A fitted model's guesses (not simulated directly):

ML-r2SCAN+rVV10 with HSE06 band edges run on Sc3ZnAg5SnS10 (Cm), Dy on Zn's site (remark: further charges may be stable; 4f levels left out) finished: donor level (+/0) above Ev = 1.25 eV